Compound & Space group & Theory & Density of states effective mass for electrons [m0] \\
\hline
monoclinic C$_{12}$H$_{12}$SrN$_2$O$_8$ & P2$_1$/c & ML-r2SCAN+rVV10 & 6.9 \\
monoclinic CsZrCl$_6$ (cesium zirconium chloride) & C2/c & ML-r2SCAN+rVV10 & 13.7 \\
orthorhombic Li$_3$Sr$_2$TaN$_4$ (lithium strontium tantalum nitride) & Pnnm & ML-r2SCAN & 1.24 \\
Li2BeSiO4 & I-42m & ML-r2SCAN+rVV10 & 0.51 \\
Pt5S5Cl6F4 & I-42d & ML-r2SCAN+rVV10 & 2.15 \\
monoclinic C$_{13}$H$_9$Fe$_2$N$_3$O$_4$ & Pc & ML-r2SCAN+rVV10 & 9.2 \\
tetragonal Fr$_2$CuF$_6$ (francium copper fluoride) & I4/mmm & ML-r2SCAN & 9.2 \\
Na2LiGaP2 & Ibam & ML-r2SCAN & 1.18 \\
trigonal FeScUO$_6$ (iron scandium uranium oxide) & P$\bar{3}$1c & ML-r2SCAN+U & 18.3 \\
tetragonal MoGeO$_4$H$_2$ & I$\bar{4}$2d & ML-r2SCAN & 3.0 \\
hexagonal Rb$_3$Co$_2$H$_9$ (rubidium cobalt hydride) & P6$_3$/mmc & ML-r2SCAN & 4.6 \\
monoclinic NaFeVS$_3$ (sodium iron vanadium sulfide) & P2$_1$/m & ML-r2SCAN & 6.4 \\